These calculated values have been blurred a little, so none is exact.

For a film of YIr2 (111) [Fd-3m] on TiAl (001) [P4/mmm], approximate r2SCAN+rVV10 gives the work of separation as about 4.57 J/m^2.
We consider diffusion of the O_{N}-V_{N} complex in wurtzite GaN (No. 186, doubly positive) (remark: The guest and the vacancy have formal charges of one sign, so they may repel, and be kept together only by the definition), for which the approximate r2SCAN upper bound on the 3D migration barrier is 4.52 eV.
Evaluating the E(interstitial in Si0.5Ge0.5 bulk) − E(main interface site) for Br as an interstitial at the interface of Si0.5Ge0.5 on Si(001) (1.69×10¹⁴ per cm²) (remark: the alloy is an ordered stand-in) with approximate r2SCAN gives 0.0 eV.
Note that the approximate r2SCAN+rVV10 with HSE06 band edges CBO (film relative to the substrate) for Pm-3m KMnF3(110) on Pnma GdScO3(001) (remark: 4f levels left out) is about -0.7 eV.
Note on a complex of a lanthanum atom occupying a calcium lattice site and a calcium vacancy in CaF2 (No. 225) (remark: the host may rearrange around v_Ca(0)): pairing energy (isolated defects minus complex) for neutral pair from neutral constituents with approximate HSE06 is about 7.44 eV.
Density functional theory with approximate HSE06 + SOC puts the CBO (second layer relative to the first layer) for Zn0.3125Cd0.6875Se/Cd0.125Mg0.875Se on InP(110) at about 0.5 eV.
For Fe_{i} migration in ordered crystalline InGaZnO4 (No. 10, doubly positive, unpaired electrons: 4), approximate HSE06 gives the Em along [0 1 0] as 0.9 eV.
The value we adopt for the approximate r2SCAN migration barrier for 3D percolation of Zr_{i} migration in diamond-cubic Si (No. 227, net charge 0, unpaired electrons: 2) (remark: At the lowest form or the saddle a carrier is only weakly bound, and spreads over much of the supercell) is about 1.99 eV.
The approximate HSE06 number for the pairing energy (isolated defects minus complex) for neutral pair from neutral constituents of a complex of an interstitial carbon atom and an interstitial oxygen atom in diamond cubic Si is about 1.64 eV.
Using approximate HSE06, we find that the (-/0) CTL above the VBM for a complex of an aluminum atom occupying a hafnium lattice site and a silicon atom occupying a hafnium lattice site in monoclinic HfO2 is 1.07 eV.
Next is a complex of a carbon atom occupying an oxygen lattice site and a carbon atom occupying an oxygen lattice site in sapphire (Al2O3) (remark: a level of C_O–C_O may be missing), where approximate PBE0 puts the (-/0) CTL above the VBM at about 5.34 eV.
Approximate r2SCAN predicts the upper bound on the 3D migration barrier for Zn migration by the vacancy mechanism in Ti (P63/mmc, hcp, on Ti's site, paired with a vacancy of Ti) to be 0.94 eV.
The value we adopt for the approximate HSE06 (3-/2-) CTL below the CBM of a complex of a carbon atom occupying an oxygen lattice site and a strontium atom occupying a hafnium lattice site in m-HfO2 is about 1.52 eV.
Our approximate PBE0 estimate of the pairing energy (isolated defects minus complex) for Al_{Si}^- + F_{i}^0 -> (Al_{Si}-F_{i})^- for Al on Si's site next to interstitial F in α-quartz SiO2 (P3221) (remark: Al_Si–F_i can rearrange into a lower defect; F_i can rearrange into a lower defect) is about 0.66 eV.
Within the approximate r2SCAN approximation, the migration barrier for 3D percolation for Hf migration by the interstitial mechanism in SiGe (F-43m, ordered zinc-blende, charge 0, unpaired electrons: 2) (remark: If the spin changes on the way, to 0 unpaired electrons, the barrier in HSE06 could be as low as 1.75 eV) takes the value about 1.62 eV.
In this work, the Gibbs energy of GB segregation for the Ag host with H solute at T = 400 K at the approximate r2SCAN level is 0.14 eV.
